Machine-learning estimates, not calculations

SiC, O on the Si site paired with a Si vacancy in the +1 charge state, 4H by estimated r2SCAN → migration barrier 7.11 eV